## CoP2O7 (P2_1/c)
ML-r2SCAN+U results
shear modulus: 48.7 GPa

## Th6Ni23 (Fm-3m)
ML-r2SCAN results
shear modulus: 59 GPa

## PbSnO3 (P-31c)
ML-r2SCAN results
shear modulus: 22.5 GPa

## CoNi2Rh2IrPt4 (P4mm)
ML-r2SCAN results
shear modulus: 123 GPa

## Ga3Te12RuAu8 (Cm)
ML-r2SCAN+rVV10 results
shear modulus: 14.9 GPa

## CuNiTe2 (P-3m1)
ML-r2SCAN results
shear modulus: 30.0 GPa

## Y2Fe3Co(PO4)6 (P1)
ML-r2SCAN+U results
shear modulus: 47.4 GPa

## Mg2Co3Cu (I41/a)
ML-r2SCAN results
shear modulus: 50 GPa

## Y3Cu2Si12TcIr3 (P-3m1)
ML-r2SCAN results
shear modulus: 69 GPa

## K6Tl2YTe4F23 (C2/m)
ML-r2SCAN+rVV10 results
shear modulus: 10.3 GPa

## Sc2MgAg2 (P4/mbm)
ML-r2SCAN results
shear modulus: 20.8 GPa

## CuAuSn2 (I4mm)
ML-r2SCAN results
shear modulus: 22.5 GPa